Task: estimate the ML-r2SCAN result for a (01-12)-oriented Lu8N6Zr7 surface (space group R-3m, No. 166).
Answer: O adsorption energy (r2SCAN) -3.9 eV

Task: estimate the ML-r2SCAN result for a (21-2)-oriented O5TiZn4 surface (space group P2_1/c, No. 14).
Answer: F adsorption energy (r2SCAN) -1.8 eV

Task: estimate the ML model of the study of adsorption in HSE06 (starting from r2SCAN's structures) result for a (001)-oriented Ge4OTaTi7 surface (space group P4/nmm, No. 129).
Answer: DFT-HSE06 adsorption energy of atomic fluorine -1.5 eV

Q: What does ML-r2SCAN give for the (001) surface of Ba4YAs3Pt4 (space group P1)?
A: The H adsorption energy (r2SCAN) is -0.3 eV.

Task: estimate the ML model of the study of adsorption in HSE06+D4 (starting from r2SCAN+rVV10's structures) result for a (010)-oriented NiPt5Sc6 surface (space group Cmmm, No. 65).
Answer: CO adsorption energy (HSE06+D4) -1.6 eV

Q: What does an ML model of the study of adsorption in HSE06+D4 (starting from r2SCAN's structures) give for a (101)-oriented CaO4RaSi surface (space group Pnma, No. 62)?
A: The OH adsorption energy (HSE06+D4) is 0.9 eV.

Q: What does ML-r2SCAN give for a (11-3)-oriented Au2CaMg3 surface (space group C2/m, No. 12)?
A: The H adsorption energy (r2SCAN) is -0.4 eV.

Task: estimate the ML model of the study of adsorption in HSE06 (starting from r2SCAN's structures) result for a (101)-oriented CN4NbTi4 surface (space group I4/mmm, No. 139).
Answer: ΔE_ads(CO) at the HSE06 level -1.3 eV

Task: estimate the ML model of the study of adsorption in HSE06+D4 (starting from r2SCAN's structures) result for the (211) surface of Y11Ge12Pd2Br21 (space group I4/mcm).
Answer: H adsorption energy (HSE06+D4) -0.5 eV

Task: estimate the ML-RPBE result for the (101) surface of Ir2Os3Au3 (space group P42/mnm).
Answer: adsorption energy of atomic chlorine at the GGA-RPBE level -0.9 eV

Task: estimate the ML-RPBE result for a (10-14)-oriented ErFe9Lu2 surface (space group R-3m, No. 166).
Answer: ΔE_ads(CO) at the RPBE level -2.1 eV

Task: estimate the ML model of the study of adsorption in HSE06+D4 (starting from r2SCAN's structures) result for a (100)-oriented Ge4SeTe3 surface (space group Pnma, No. 62).
Answer: F adsorption energy (HSE06+D4) 0.4 eV

Task: estimate the ML model of the study of adsorption in HSE06 (starting from r2SCAN+rVV10's structures) result for the (11-20) surface of K6CoSe4 (space group P63mc).
Answer: DFT-HSE06 adsorption energy of atomic oxygen 1.2 eV

Task: estimate the ML-RPBE result for a (110)-oriented Ga5Sr2Zn3 surface (space group Ibam, No. 72).
Answer: adsorption energy of atomic nitrogen at the GGA-RPBE level 0.3 eV

Q: What does an ML model of the study of adsorption in HSE06 (starting from r2SCAN+rVV10's structures) give for a (001)-oriented Ca2O9Ta5 surface (space group P4/mmm, No. 123)?
A: The DFT-HSE06 adsorption energy of atomic sulfur is -2.2 eV.

Q: What does ML-RPBE give for a (112)-oriented Cd4Cu8GeS16Sn3 surface (space group P-1, No. 2)?
A: The adsorption energy of atomic hydrogen at the GGA-RPBE level is -0.5 eV.